Estimates for ideal, clean interfaces

According to ML-r2SCAN+rVV10, HfS2(0001) (P-3m1)/SrCaSi(001) (Pnma) has a work of separation of 1.1 J/m².

According to ML-r2SCAN+rVV10, CaPtO3(110) (Cmcm)/C(100) (Fd-3m) has a work of separation of 3.5 J/m².

According to ML-r2SCAN+rVV10, BaTe2(101) (I4/mcm)/RbTmS2(0001) (R-3m) has a work of separation of 0.4 J/m².

According to ML-r2SCAN+rVV10, Ni(001) on a Ru-terminated caesium chloride-type RuSi(111) substrate (remark: this method has passed no lab check, and failed one on pairs that react) has a work of separation of 3.9 J/m².

At the ML-r2SCAN+rVV10 level, TaN(100) (Fm-3m)/Zr2Si(101) (I4/mcm) shows a work of separation of 2.5 J/m².

At the ML-r2SCAN+rVV10 level, NiMnSb(110) (F-43m)/Al(100) (Fm-3m) shows a work of separation of 2.2 J/m².

According to ML-r2SCAN+rVV10, ScS(100) (Fm-3m)/GaF3(10-14) (R-3c) (remark: this method failed a lab check: work of separation) has a work of separation of 1.7 J/m².

At the ML-r2SCAN+rVV10 level, P-421c Pd4S(100) on Fm-3m Pt(110) shows a work of separation of 3.6 J/m².